Surrogate-model predictions

Crystal	Theory	Remark	Result
Nb (100) [Im3̄m] on top of Th (100) [Fm3̄m]	ML-predicted r²SCAN+rVV10	-	work of separation (WoS) 2.82 J/m^2
Y₂C₃ (110) [I4̄3d] on top of Co₂MnSn (110) [Fm3̄m]	ML-predicted r²SCAN+rVV10	-	work of separation (WoS) 2.54 J/m^2
Hf (101̄0) [P6₃/mmc] on top of W (100) [Im3̄m]	ML-predicted r²SCAN+rVV10	-	work of separation (WoS) 5.82 J/m^2
Cd (0001)/rock salt-structured TaN (001) interface	ML-predicted r²SCAN+rVV10	this method has passed no lab check, and failed one on pairs that react	interfacial cleavage energy 1.23 J/m^2
RbI (110) [Fm3̄m] on top of CdF₂ (110) [Fm3̄m]	ML-predicted r²SCAN+rVV10	-	work of separation (WoS) 0.54 J/m^2
Co₂FeAl (100) [Fm3̄m] on top of Po (100) [Pm3̄m]	ML-predicted r²SCAN+rVV10	-	work of separation (WoS) 2.24 J/m^2
HoTl (100) [Pm3̄m] on top of Pb₂ZrTiO₆ (110) [I4mm] [perovskite (100)]	ML-predicted r²SCAN+rVV10	this method failed a lab check: work of separation	work of separation (WoS) 3.11 J/m^2
TiSi₂ (001) [Cmcm] on top of RbHoO₂ (101̄1) [R3̄m]	ML-predicted r²SCAN+rVV10	this method failed a lab check: work of separation	work of separation (WoS) 0.72 J/m^2
Pt (111)/TaSi₂ (101̄1) interface	ML-predicted r²SCAN+rVV10	this method has passed no lab check, and failed one on pairs that react	interfacial cleavage energy 4.39 J/m^2
RuAl (110)/LaOBr (001) interface	ML-predicted r²SCAN+rVV10	this method failed a lab check: a work of adhesion's change between two substrates	interfacial cleavage energy 0.48 J/m^2
NdPt₂ (110) [Fd3̄m] on top of Pd₅B₂ (100) [C2/c]	ML-predicted r²SCAN+rVV10	-	work of separation (WoS) 3.01 J/m^2
P63/mmc Er(0001) on Pbcn W2C(010)	ML-predicted r²SCAN+rVV10	-	work of separation (WoS) 4.4 J/m^2
Ni₅Ge₃ (110) [C2] on top of NiS (112̄0) [R3m]	ML-predicted r²SCAN+rVV10	-	work of separation (WoS) 1.91 J/m^2
P63/mmc Re(0001) on Fm-3m PbSe(100)	ML-predicted r²SCAN+rVV10	this method failed a lab check: work of separation	work of separation (WoS) 1.75 J/m^2
NiAl (111) [Pm3̄m] on top of WC (101̄0) [P6̄m2]	ML-predicted r²SCAN+rVV10	-	work of separation (WoS) 4.31 J/m^2
V (110) [Im3̄m] on top of As (0001) [R3̄m]	ML-predicted r²SCAN+rVV10	-	work of separation (WoS) 2.63 J/m^2
Cmcm ZrTe5(021) on Im-3m Mo(110)	ML-predicted r²SCAN+rVV10	-	work of separation (WoS) 2.25 J/m^2
Pt (111) [Fm3̄m] on top of Co (100) [Fm3̄m]	ML-predicted r²SCAN+rVV10	-	work of separation (WoS) 5.11 J/m^2
CoS₂ (100) [Pa3̄] on top of MnSb (101̄0) [P6₃/mmc]	ML-predicted r²SCAN+rVV10	-	work of separation (WoS) 1.41 J/m^2
P6/mmm YB2(10-11) on R-3c Al2O3(01-12)	ML-predicted r²SCAN+rVV10	this method failed a lab check: work of separation	work of separation (WoS) 1.83 J/m^2
Ca (001)/tetragonal zirconia-structured ZrO₂ (101) interface	ML-predicted r²SCAN+rVV10	this method failed a lab check: a work of adhesion's change between two substrates	interfacial cleavage energy 1.22 J/m^2
Ir₃Si (101) [I4/mcm] on top of NbAu₂ (101̄0) [P6/mmm]	ML-predicted r²SCAN+rVV10	-	work of separation (WoS) 5.6 J/m^2
CuAu (101)/YF₃ (111) interface	ML-predicted r²SCAN+rVV10	this method failed a lab check: a work of adhesion's change between two substrates	interfacial cleavage energy 0.51 J/m^2
Co (110) [Fm3̄m] on top of Mg₂Sn (110) [Fm3̄m]	ML-predicted r²SCAN+rVV10	this method failed a lab check: work of separation	work of separation (WoS) 2.29 J/m^2